Estimates from a network trained on simulations.

* U2Cs2Se2O13 in P-1: ML-DFT (r2SCAN) formation energy with SOC -2.1 eV/atom